Approximate values from a learned model (not simulated directly):

- dolomite-type MgSnB2O6, C on the O site: ML-r2SCAN with HSE06 band edges (remark: further charges may be stable) transition level above valence band (0/-1) 3.77 eV